Estimated by a model fitted to DFT

| Formula | Case | Method | Remark | Charge transition level (-1/-2) below the conduction band minimum [eV] |
|---|---|---|---|---|
| beta-Si3N4 | Cr interstitial beside a Si vacancy | ML-predicted HSE06 | shallow levels aren't counted | 3.24 |